At the ML-r²SCAN+rVV10 with HSE06 band edges level, a film of trigonal CaZn2P2(0001) on rhombohedral NaTmS2(10-14) (remark: 4f levels left out) shows a valence-band offset (CaZn2P2 minus NaTmS2) of 1.74 eV.
According to ML-r²SCAN+rVV10, Sr2ScSe6 (space group P-31m, no. 162) has a predicted VBM–CBM gap of 0.00 eV.
At the ML-r2SCAN level, the (110) face of In2Sr3As4 (space group C2/m, no. 12) shows an IP of 3.64 eV.
At the ML-r²SCAN and HSE06 level, OsCdPrBaO6 (space group P1, no. 1) shows a static ε_r of 20.4.
At the ML-r²SCAN+U level, HgCuGa2CeO7 (space group P-1, no. 2) (at 300 K) shows a lattice contribution to thermal conductivity in the isotopically pure limit of 3.22 W m-1 K-1.
At the ML-r²SCAN+rVV10 level, a-Nb0.54B0.33P0.13O2.17 (remark: a learned potential made the glass) shows an energy of formation from the elements of -2.67 eV atom⁻¹.
At the ML-r²SCAN with HSE06's shift level, a-Pb0.37Sc0.36Ba0.27O1.18 (remark: a learned potential made the glass; this method failed a lab check) shows a predicted optical band gap (Tauc) of 2.95 eV.
At the ML-r2SCAN level, W2NbFrO8 (space group I-4, no. 82) shows a hole mass of 3.9 mₑ.